Estimated by a model fitted to DFT

1. zircon-type ScPO4 (100) with a Zr (0001) overlayer: surrogate r2SCAN+rVV10 (remark: this method failed a lab check: a work of adhesion's change between two substrates) work of separation 1.38 J/m²
2. orthorhombic perovskite-type CaZrO3 (001) with a Ni (001) overlayer: surrogate r2SCAN+rVV10 (remark: this method failed a lab check: a work of adhesion's change between two substrates) work of separation 1.68 J/m²